Calculated results with some random noise added

With approximate HSE06, we obtain for a Si interstitial next to As on a lattice site (Siᵢ–As_Si) in silicon-I a binding energy (positive if they attract) (As_Si(+1) + Si_i(0) → As_Si–Si_i(+1)) of -0.07 eV.
Calculations on a substitutional Si impurity at the Hf site next to a substitutional N impurity at the O site (Si_Hf–N_O) in monoclinic hafnium oxide in P2₁/c with approximate HSE06 (remark: N_O–Si_Hf(+4) has rearranged away from the named sites) yield a binding energy (positive if they attract) (N_O(+4) + Si_Hf(0) → N_O–Si_Hf(+4)) of 2.68 eV.
With approximate HSE06, we obtain for a substitutional Ge impurity at the Si site next to a C-on-Si antisite defect (Ge_Si–C_Si) in 4H-silicon carbide a binding energy (positive if they attract) (between neutral defects) of -0.05 eV.
With approximate HSE06, we obtain for a substitutional N impurity at the O site next to a substitutional C impurity at the Si site (N_O–C_Si) in low quartz (silica) (remark: the host may rearrange around C_Si–N_O(+1)) a binding energy (positive if they attract) (C_Si(0) + N_O(+1) → C_Si–N_O(+1)) of 1.51 eV.
Calculations on a substitutional Zr impurity at the Al site next to a substitutional Ge impurity at the Al site (Zr_Al–Ge_Al) in alpha-alumina in R-3c with approximate HSE06 yield a binding energy (positive if they attract) (Ge_Al(-1) + Zr_Al(-1) → Ge_Al–Zr_Al(-2)) of 1.13 eV.
Calculations on a substitutional C impurity at the O site next to a substitutional C impurity at the O site (C_O–C_O) in m-zirconia with approximate HSE06 (remark: a level of C_O–C_O may be missing) yield a binding energy (positive if they attract) (C_O(-2) + C_O(-2) → C_O–C_O(-4)) of -1.21 eV.